Machine-learning estimates, not calculations

1. polar orthorhombic HfO2, first-neighbour pair formed by the O interstitial and Li at an interstitial site: ML-predicted HSE06 binding energy for Li_i(+1) + O_i(+1) → Li_i–O_i(+2) -0.02 eV